These calculated values have been blurred a little, so none is exact

β-Ga2O3 in C2/m, F on O's site next to Zr on Ga's site / approximate HSE / pairing energy (F_O⁺ + Zr_Ga⁺ → (F_O–Zr_Ga)²⁺, positive = bound) -1.12 eV
C in Fd-3m, Ge on C's site next to O on C's site / approximate HSE / pairing energy (Ge_C⁰ + O_C²⁺ → (Ge_C–O_C)²⁺, positive = bound) 1.54 eV
zinc-blende ZnS, zinc divacancy (V_Zn–V_Zn) / approximate HSE (remark: v_Zn–v_Zn can rearrange into a lower defect) / pairing energy (V_Zn²⁻ + V_Zn⁰ → (V_Zn–V_Zn)²⁻, positive = bound) 0.46 eV
zinc-blende GaP in F-43m, Te–vacancy defect pair (Te_P–V_Ga) / approximate HSE (remark: v_Ga can rearrange into a lower defect) / pairing energy (Te_P⁺ + V_Ga²⁻ → (Te_P–V_Ga)⁻, positive = bound) 1.43 eV
monoclinic ZrO2, Hf–vacancy defect pair (Hf_Zr–V_Zr) / approximate HSE (remark: the host may rearrange around Hf_Zr–v_Zr(-1); Hf_Zr–v_Zr can rearrange into a lower defect; the host may rearrange around v_Zr(-1); v_Zr can rearrange into a lower defect) / pairing energy (Hf_Zr⁰ + V_Zr⁻ → (Hf_Zr–V_Zr)⁻, positive = bound) -0.14 eV
diamond cubic Si in Fd-3m, Al–N defect pair (Al_Si–N_Si) / approximate HSE / pairing energy (Al_Si⁻ + N_Si⁰ → (Al_Si–N_Si)⁻, positive = bound) 0.67 eV
Cu2O in Pn-3m, Mg on Cu's site next to N on O's site / approximate HSE (remark: Mg_Cu–N_O(0) has rearranged away from the named sites) / pairing energy (Fermi level in the middle of the gap, positive = bound) 1.28 eV
monoclinic HfO2, W–vacancy defect pair (W_Hf–V_Hf) / approximate HSE (remark: the host may rearrange around W_Hf–v_Hf(+1); W_Hf–v_Hf can rearrange into a lower defect; the host may rearrange around v_Hf(-1)) / pairing energy (W_Hf²⁺ + V_Hf⁻ → (W_Hf–V_Hf)⁺, positive = bound) 0.92 eV
zircon-type ZrSiO4, P–vacancy defect pair (P_Si–V_O) / approximate HSE / pairing energy (P_Si⁻ + V_O²⁻ → (P_Si–V_O)³⁻, positive = bound) 1.93 eV
h-BN in P63/mmc, Al–vacancy defect pair (Al_B–V_N) / approximate HSE / pairing energy (Al_B⁰ + V_N⁺ → (Al_B–V_N)⁺, positive = bound) 2.74 eV
rutile SnO2, Al–F defect pair (Al_Sn–F_O) / approximate HSE / pairing energy (Al_Sn⁰ + F_O⁺ → (Al_Sn–F_O)⁺, positive = bound) 0.55 eV
wurtzite GaN, Cd–Sn defect pair (Cd_Ga–Sn_Ga) / approximate HSE / pairing energy (Cd_Ga⁰ + Sn_Ga⁺ → (Cd_Ga–Sn_Ga)⁺, positive = bound) 0.14 eV
zinc-blende ZnTe, N–vacancy defect pair (N_Te–V_Te) / approximate HSE (remark: N_Te–v_Te can rearrange into a lower defect; v_Te can rearrange into a lower defect) / pairing energy (neutral pair from neutral constituents, positive = bound) 0.89 eV
2H-WS2, Cl–Ta defect pair (Cl_S–Ta_W) / approximate HSE / pairing energy (Fermi level at the valence band maximum, positive = bound) 0.92 eV
wurtzite ZnO in P63mc, N–N defect pair (N_O–N_O) / approximate HSE / pairing energy (N_O⁻ + N_O⁰ → (N_O–N_O)⁻, positive = bound) 0.11 eV
2H-MoS2 in P63/mmc, Re–Se defect pair (Re_Mo–Se_S) / approximate HSE (remark: the donor level of Re_Mo is probably too deep) / pairing energy (neutral pair from neutral constituents, positive = bound) 0.18 eV
cubic Y2O3 in Ia-3, N–H defect pair (N_O–H_i) / approximate HSE / pairing energy (neutral pair from neutral constituents, positive = bound) 4.82 eV